{"compound": "Sr2YSnN (strontium yttrium tin nitride)", "space_group": "P4/mmm, no. 123", "method": "ML-DFT-r2SCAN", "formation energy [eV/atom]": -1.03}
{"compound": "CdZnS2", "space_group": "I-42d", "system": "Pb on S's site", "method": "an ML model of the study of a defect (r²SCAN+rVV10, against HSE06's band edges)", "remark": "further charges may be stable", "formation energy of the defect with the Fermi level at mid-gap, under growth conditions that favour it [eV]": 2.67}
{"compound": "RbTlCdS3 (rubidium thallium cadmium sulfide)", "space_group": "Cc, no. 9", "method": "ML-r²SCAN, over all directions", "conduction-band effective mass [mₑ]": 0.30}
{"compound": "ZrTe2/1L-HfSe2 junction", "method": "ML-r²SCAN+rVV10", "unrelaxed work of adhesion [J m⁻²]": 0.24}
{"compound": "VIr3 on Cd2SeTe(110)", "method": "ML-DFT-r2SCAN", "specific interfacial energy [J m⁻²]": 1.57}
{"compound": "RhF3 (rhodium fluoride)", "space_group": "Pnma, no. 62", "system": "(001) surface plane", "method": "ML-DFT-r2SCAN", "IP [eV]": 7.38}
{"compound": "Na3Mg3BiAs2 (sodium magnesium bismuth arsenide)", "space_group": "P-62m, no. 189", "method": "ML-r²SCAN+rVV10", "formation energy [eV/atom]": -0.67}
{"compound": "amorphous indium germanium silicon oxide (Ge/(In+Ge+Si) = 0.21, Si/(In+Ge+Si) = 0.13)", "method": "ML-r²SCAN+rVV10", "remark": "a learned potential made the glass", "ρ [g cm⁻³]": 5.80}
{"compound": "monoclinic ZrSe3(001) covered by orthorhombic Gd3NbO7(100)", "method": "ML-r²SCAN+rVV10", "remark": "this method failed a lab check", "work of interfacial separation [J m⁻²]": 0.46}
{"compound": "amorphous TiGeON (21.1 at.% Ti, 15.9 at.% Ge, 40.9 at.% O and 22 at.% N)", "method": "ML-r²SCAN+rVV10", "remark": "a learned potential made the glass", "ΔE_form [eV/atom]": -2.05}
{"compound": "Ti4V3Ni15As8P9", "space_group": "Cmcm, no. 63", "method": "ML-r²SCAN+rVV10", "formation energy [eV/atom]": -0.66}
{"compound": "amorphous aluminum hafnium gallium oxide (Hf/(Al+Hf+Ga) = 0.25, Ga/(Al+Hf+Ga) = 0.18)", "method": "ML-r²SCAN+rVV10", "remark": "a learned potential made the glass", "ρ [g cm⁻³]": 5.47}
{"compound": "amorphous ErScO3 on InGaSb2", "method": "ML-r²SCAN with hybrid band edges", "remark": "a learned potential made the glass; this method failed a lab check; 4f levels left out", "conduction band offset (barrier for electrons) [eV]": 2.91}
{"compound": "Ag3Ge5P6", "space_group": "I-43m", "system": "interstitial H", "method": "an ML model of the study of a defect (r²SCAN, against HSE06's band edges)", "remark": "further charges may be stable", "formation energy of the defect with the Fermi level at mid-gap, under growth conditions that favour it [eV]": 1.47}
{"compound": "AuInTe2", "space_group": "I-42m", "method": "ML-r²SCAN+rVV10", "bulk modulus B [GPa]": 22.5}
{"compound": "BaCr2SnS5 (barium chromium tin sulfide)", "space_group": "C2/m, no. 12", "method": "ML-DFT-r2SCAN", "rigidity modulus [GPa]": 25.6}
{"compound": "amorphous SiAlON (22.2 at.% Si, 17.5 at.% Al, 39.8 at.% O and 20.5 at.% N)", "method": "ML-DFT-r2SCAN", "remark": "a learned potential made the glass", "predicted Eg (with band tails) [eV]": 3.55}
{"compound": "Mg3NiO4 (magnesium nickel oxide)", "space_group": "Cmcm, no. 63", "method": "ML-r²SCAN+U+rVV10", "conduction-band effective mass [mₑ]": 4.2}
{"compound": "Na11HfP5", "space_group": "Cm", "method": "ML-DFT-PBEsol", "rigidity modulus [GPa]": 14.5}
{"compound": "BaPdSe2 (barium palladium selenide)", "space_group": "Cmcm, no. 63", "method": "ML-DFT-r2SCAN", "optical dielectric constant calculated with r2SCAN": 8.3}
{"compound": "Y0.5Bi0.5GaO3–PbSnO3 heterointerface, pseudomorphic on CaZr0.5Ge0.5O3(001)", "method": "an ML model of a dielectric-dependent hybrid with spin–orbit coupling", "remark": "this method failed a lab check", "conduction band offset ΔEc (positive if lower in Y0.5Bi0.5GaO3) [eV]": -1.37}
{"compound": "Sr-Zn-Sn compound Sr5Zn4Sn", "space_group": "R3m, no. 160", "method": "ML-DFT-r2SCAN", "rigidity modulus [GPa]": 15.9}
{"compound": "KPaGeO5", "space_group": "C2/c, no. 15", "method": "ML-DFT-r2SCAN", "optical dielectric constant": 3.37}
{"compound": "ordered K1.5Rb1.5CrP2O8", "space_group": "P-1, no. 2", "method": "ML-r²SCAN+U", "conduction-band effective mass [mₑ]": 18.5}